Properties predicted by machine learning for materials that may not exist (not first-principles results)

ML-HSE06 with spin-orbit coupling where it matters, averaged at 300 K, over all directions run on CdGaSbSe (R3m, No. 160), carriers: holes finished: average hole effective mass (HSE06) = 0.278 m₀
ML-r2SCAN+rVV10 run on As8H27CS2N16 (P-1, No. 2) finished: mh = 7.3 m₀
ML-DFT (r2SCAN) run on K3Bi4W2Se3O9F15 (P-1, No. 2) finished: mh = 7.8 m₀
ML-r2SCAN+rVV10, averaged at 300 K run on Ba3IrTa4O15 (Pc, No. 7) finished: avg. mh* = 5.5 m₀
ML-DFT (r2SCAN) run on IrO(OH) (P21/m) finished: mh = 1.66 m₀
ML-r2SCAN+U run on Ba3Hf2MoO9 (C2/m, No. 12) finished: mh = 4.2 m₀
ML-r2SCAN+rVV10 run on YGaSeS4 (Pnma) finished: mh = 1.36 m₀
ML-DFT (r2SCAN) run on Tl2CrIrF12 (P1, No. 1) finished: mh = 13.0 m₀
ML-DFT (r2SCAN) run on Sr2NbO3N (Cmc21) finished: mh = 1.11 m₀
ML-DFT (r2SCAN) run on Te2O3F2 (P-1) finished: mh = 2.40 m₀
ML-r2SCAN+rVV10 run on Rb2PdF4Br2 (C2/m) finished: mh = 2.67 m₀
ML-r2SCAN+U run on Ba5Nb3O12F (P63, No. 173) finished: mh = 19.7 m₀
ML-r2SCAN+rVV10 run on CsBa2Au3Bi2 (R-3m, No. 166) finished: mh = 0.35 m₀
ML-DFT (r2SCAN) run on ZnBe3Se4 (Pmn21, No. 31) finished: mh = 0.68 m₀
ML-r2SCAN+rVV10 run on Ge4H4AgN3O2 (P-1, No. 2) finished: mh = 2.94 m₀
ML-r2SCAN+U run on NiSi2O5 (P1, No. 1) finished: mh = 13.0 m₀
ML-r2SCAN+U run on ZnFe2GeO6 (R3, No. 146) finished: mh = 3.2 m₀
ML-DFT (r2SCAN) run on zinc-blende common salt finished: mh = 3.6 m₀
ML-DFT (r2SCAN) run on pyroxene CaCoGe2O6 finished: mh = 15.0 m₀
ML-r2SCAN+rVV10 run on Ba2GdInS5 (Cmc21, No. 36) finished: mh = 1.46 m₀
ML-DFT (r2SCAN) run on Ba6PdO8 (Fm-3m) finished: mh = 1.71 m₀
ML-DFT (r2SCAN) run on Zr3O5(TeO3) (P1, No. 1) finished: mh = 3.5 m₀
ML-DFT (r2SCAN) run on TaIn2NO8 (Pnc2, No. 30) finished: mh = 4.5 m₀
ML-r2SCAN+U run on CHAgO2 (Pccn, No. 56) finished: mh = 2.55 m₀